Surrogate-model predictions

When an interstitial Cu atom immediately neighbouring a single Zn atom replacing Si in α-quartz SiO2 is calculated with ML-predicted HSE06, the charge-conserving binding energy for Zn_Si(0) + Cu_i(+1) → Zn_Si–Cu_i(+1) is 3.22 eV.
When an interstitial Fe atom immediately neighbouring the V_O defect in orthorhombic Si2N2O is calculated with surrogate HSE06, the neutral binding energy is 1.36 eV.
We ran ML-HSE06 on the H_i defect with a single P atom replacing C as its nearest neighbour in cubic diamond (C) and found that its pair binding energy (P_C(+1) + H_i(0) → P_C–H_i(+1)) is -0.22 eV.
When a Be interstitial beside Ga on the Mo site in 2H-MoS2 (P63/mmc) is calculated with estimated HSE06, the binding energy for Ga_Mo(-2) + Be_i(+1) → Ga_Mo–Be_i(-1) is 2.53 eV.
We ran estimated HSE06 on Al on the La site next to C replacing an O atom in hexagonal La2O3 and found that its energy lowering upon pairing, Al_La(0) + C_O(-2) → Al_La–C_O(-2) is 0.64 eV.
We ran ML-predicted HSE06 on a vacancy on the O sublattice with the Li interstitial as its nearest neighbour in rhombohedral LaAlO3 (R-3c) and found that its binding energy evaluated at the valence band's top is -0.09 eV.
We ran ML-estimated HSE06 on an Ag_Si substitution paired with a hydrogen interstitial in zinc-blende SiGe (an ordered alloy) and found that its binding energy (attraction positive) for Ag_Si(0) + H_i(+1) → Ag_Si–H_i(+1) is 0.57 eV.
When Al on the Ge sublattice as a nearest neighbour of the I_O substitutional defect in rutile GeO2 is calculated with surrogate HSE06, the equilibrium binding energy at mid-gap is 0.71 eV.
We ran ML-estimated HSE06 on a complex of P at a Si site and Se on the Si site in 4H-SiC and found that its binding energy of the pair in charge state +3 is -0.97 eV.
When the Pt_Si-Ni_i pair in diamond cubic Si (Fd-3m) is calculated with surrogate HSE06, the binding energy of the complex formed via Pt_Si(+1) + Ni_i(0) → Pt_Si–Ni_i(+1) is 0.39 eV.
When a V_Be vacancy paired with a Ni atom at an interstitial site in wurtzite BeO is calculated with ML-HSE06, the binding energy (positive if they attract) (v_Be(0) + Ni_i(+2) → v_Be–Ni_i(+2)) is 2.04 eV.
When the N monovacancy and the F-on-N substitution side by side in wurtzite GaN is calculated with ML-HSE06, the binding energy in the neutral charge state is 0.84 eV.